# ML estimates for materials that may not exist (not calculations)

ML-r2SCAN run on Li2Mg5Al2Si9As18 (space group #9) finished: static k value = 11.6
ML-r2SCAN run on Bi in the Cu matrix (T = 450 K) finished: grain boundary segregation free energy = -1.05 eV